# Properties predicted by machine learning (not first-principles results)

Formula  Symmetry  Method  G [GPa]
monoclinic Ni8OsPt8S3  No. 12  ML-r²SCAN+rVV10  62
tetragonal Sr16Ti6IrTaO32  No. 123  ML-r2SCAN  85